Machine-learning estimates, not calculations

1. 4H-SiC, (S_Si + B_Si) complex: estimated hybrid DFT (HSE06) (remark: shallow levels aren't counted) (−1/0) defect level above the top of the valence band 2.74 eV
2. monoclinic HfO2, (Si_O + Li_Hf) complex: estimated hybrid DFT (HSE06) Eb (Li_Hf^{-3} + Si_O^{+4} -> (Li_Hf–Si_O)^{+1}, energy cost of separating the pair) 5.14 eV